ML-r²SCAN predicts that the α-Ga2O3(11-20)–Sm interface has a specific interface energy γi of -7.01 J m-2.

ML-r2SCAN+rVV10 gives LiW2O4Br5 (P1) a shear modulus μ of 14.0 GPa.

ML-r²SCAN predicts that Ti6GePC (P4_2/mnm) (remark: without LO-TO splitting) has a maximum zone-center phonon frequency (no LO-TO splitting) of 617 cm⁻¹.

ML-r²SCAN gives YCa4 (Cmcm) an electrical resistivity at 300 K of 37.6 μΩ cm.

ML-r2SCAN+rVV10 with HSE06 band edges predicts that hexagonal CdS(0001)A on a BaNiF6(11-20) substrate has a hole barrier from CdS into BaNiF6 of 3.06 eV.

ML-r²SCAN gives FrTl5(BO3)2 (C2/c) an effective mass of holes of 1.89 mₑ.

ML-r2SCAN+U predicts that the (101) surface plane of GeO2 (P4_2/mnm) has a VBM depth below vacuum of 8.07 eV.

ML-HSE gives IrF3 (Im-3) an ε_inf of 3.44.